Approximate values: calculated results with some random noise added.

We consider Sbᵢ diffusion in cuprite Cu₂O (1+ charge state) (remark: The lowest form's or the saddle's largest moves, in the smaller cell and then in HSE06, add up to over 0.8 Å, so HSE06's value is less sure; In HSE06, in the smaller cell, the end of a hop relaxed to below the form that HSE06's barrier counts from, so that barrier may be too low by about 0.2 eV), for which the approximate DFT-r2SCAN migration energy (E_m) for three-dimensional transport is 0.80 eV.
The approximate DFT-r2SCAN migration energy (E_m) for three-dimensional transport for V_W-mediated Co_W diffusion in bcc W is about 1.5 eV.
Within approximate DFT-HSE06, the migration energy (E_m) for three-dimensional transport for Wᵢ diffusion in anatase TiO₂ (6+ charge state) (remark: In r2SCAN a form with the displaced host atom further from the guest, or the host further rearranged, lies up to 0.5 eV below the lowest compact form) comes to about 2.75 eV.
The migration energy (E_m) for three-dimensional transport obtained with approximate DFT-r2SCAN for Cuᵢ diffusion in zinc-blende ZnTe (1+ charge state) is 0.78 eV.
Checked the approximate DFT-HSE06 migration energy for two-dimensional diffusion in the (1 0 0) plane for H migration by the interstitial mechanism in ZrO2 (P21/c, monoclinic, charge -1) and got 1.4 eV.
Turning to Zn migration by the interstitial mechanism in AlN (P63mc, wurtzite, charge 0), the approximate DFT-HSE06 migration energy for two-dimensional diffusion in the (0 0 1) plane amounts to 0.16 eV.
